Surrogate-model predictions

Task: estimate the ML-predicted r²SCAN+rVV10 result for a film of La (0001) [P63/mmc] on ZrB2 (10-11) [P6/mmm].
Answer: work of separation W_sep 2.8 J/m^2

Task: estimate the ML-predicted r²SCAN+rVV10 result for an Ag (001) coating on ZrSi2 (001) (remark: this method has passed no lab check, and failed one on pairs that react).
Answer: work of separation W_sep 2.1 J/m^2

Q: What does ML-predicted r²SCAN+rVV10 give for a film of Zn2PN3 (100) [Cmc21] on YFeO3 (110) [Pnma]?
A: The work of separation W_sep is 1.7 J/m^2.

Q: What does ML-predicted r²SCAN+rVV10 give for a Ni (111) coating on NbC (110) (remark: this method has passed no lab check, and failed one on pairs that react)?
A: The work of separation W_sep is 4.4 J/m^2.

Q: What does ML-predicted r²SCAN+rVV10 give for P21/m PbTi3O7(101) on Fm-3m CaF2(111)?
A: The work of separation W_sep is 0.8 J/m^2.

Task: estimate the ML-predicted r²SCAN+rVV10 result for a film of Nb2AlC (10-10) [P63/mmc] on BaZnOS (110) [Cmcm] (remark: this method failed a lab check: work of separation).
Answer: work of separation W_sep 1.9 J/m^2

Q: What does ML-predicted r²SCAN+rVV10 give for a film of YN (100) [Fm-3m] on Cu3TaS4 (100) [P-43m]?
A: The work of separation W_sep is 1.2 J/m^2.

Q: What does ML-predicted r²SCAN+rVV10 give for I4/mcm Ta5Si3(211) on Pnnm Ti2Se(100)?
A: The work of separation W_sep is 3.4 J/m^2.

Task: estimate the ML-predicted r²SCAN+rVV10 result for a film of TiRe (100) [Pm-3m] on NiAl (110) [Pm-3m].
Answer: work of separation W_sep 4.2 J/m^2

Task: estimate the ML-predicted r²SCAN+rVV10 result for a film of LaCu2 (0001) [P6/mmm] on Sb (0001) [R-3m].
Answer: work of separation W_sep 1.6 J/m^2

Task: estimate the ML-predicted r²SCAN+rVV10 result for a film of Mo3B2 (201) [P4/mbm] on Co (0001) [P63/mmc].
Answer: work of separation W_sep 4.7 J/m^2

Task: estimate the ML-predicted r²SCAN+rVV10 result for a film of TlF (001) [Pbcm] on Mg3Sb2 (0001) [P-3m1].
Answer: work of separation W_sep 0.9 J/m^2

Task: estimate the ML-predicted r²SCAN+rVV10 result for a film of Al (110) [Fm-3m] on BaBr2 (001) [Pnma] (remark: this method failed a lab check: work of separation).
Answer: work of separation W_sep 0.3 J/m^2

Task: estimate the ML-predicted r²SCAN+rVV10 result for a film of AlInP2 (001) [P-4m2] [zincblende (100)] on RuTe2 (100) [Pa-3].
Answer: work of separation W_sep 0.7 J/m^2

Task: estimate the ML-predicted r²SCAN+rVV10 result for a film of Al4C3 (0001) [R-3m] on BaPdS2 (010) [Cmcm].
Answer: work of separation W_sep 0.8 J/m^2

Task: estimate the ML-predicted r²SCAN+rVV10 result for a film of PdHg (110) [P4/mmm] on ScRh3 (110) [Pm-3m].
Answer: work of separation W_sep 2.8 J/m^2

Task: estimate the ML-predicted r²SCAN+rVV10 result for a film of Pm (0001) [P63/mmc] on TaNi2 (110) [I4/mmm].
Answer: work of separation W_sep 3.4 J/m^2

Task: estimate the ML-predicted r²SCAN+rVV10 result for Fm-3m Al(100) on Immm Ti3B4(001).
Answer: work of separation W_sep 3.2 J/m^2

Task: estimate the ML-predicted r²SCAN+rVV10 result for P-4m2 AlInAs2(100) [zincblende (110)] on Pm-3m KMgF3(100).
Answer: work of separation W_sep 0.5 J/m^2

Q: What does ML-predicted r²SCAN+rVV10 give for a film of Ni2B (211) [I4/mcm] on CoSi2 (110) [Fm-3m]?
A: The work of separation W_sep is 4.1 J/m^2.

Task: estimate the ML-predicted r²SCAN+rVV10 result for a film of Zr2InN (0001) [P63/mmc] on Be (0001) [P63/mmc].
Answer: work of separation W_sep 3.9 J/m^2

Task: estimate the ML-predicted r²SCAN+rVV10 result for I41md NbAs(001) on F-43m BN(100) (remark: this method failed a lab check: work of separation).
Answer: work of separation W_sep 4 J/m^2

Task: estimate the ML-predicted r²SCAN+rVV10 result for a NiAl (110) coating on SrVO3 (110) (remark: this method has passed no lab check, and failed one on pairs that react).
Answer: work of separation W_sep 1 J/m^2

Task: estimate the ML-predicted r²SCAN+rVV10 result for a film of Ti2AlC (0001) [P63/mmc] on WSe2 (0001) [P63/mmc] (remark: this method failed a lab check: work of separation).
Answer: work of separation W_sep 1.7 J/m^2